Predictions of a model fitted to DFT for possibly hypothetical materials.

Crystal	Space group	System	Method	Remark	Result
yttrium telluride YTe₂	P2₁/c, No. 14	-	ML-hybrid DFT (HSE06)	-	estimated Eg^dir 0.78 eV
nickel thallium telluride Ni₃Tl₂Te₂	R-3m, No. 166	-	ML-DFT (r2SCAN)	-	energy width of the spin-wave spectrum 157 meV
NdCuO3	R-3c	-	ML-hybrid DFT (HSE06)	-	electronic dipole polarizability 9.7 Å³ per formula unit
HoInAg2Sn	C2/c	-	ML-DFT (r2SCAN)	-	Im ε_inter at ħω = 1.5 eV 31.7
LiCl (110) covered by Ni (111)	-	-	ML-r2SCAN+rVV10	-	interface spacing 2.36 angstrom
Tl2HfTe3	C2/m	-	ML-r2SCAN+rVV10	-	net magnetization 0.000 Bohr magnetons per atom
B1 aluminum nitride	-	Ti on the Al site, under the most favorable growth conditions for the defect	ML-r2SCAN with HSE06 band edges	further charges may be stable	formation energy in the +1 charge state with the Fermi level at the valence band maximum -0.95 eV
Lu2Pd4AlSi3	P-4m2	-	ML-DFT (r2SCAN)	-	product of resistivity and electron mean free path along the least favourable axis 16.8 ×10⁻¹⁶ Ω m²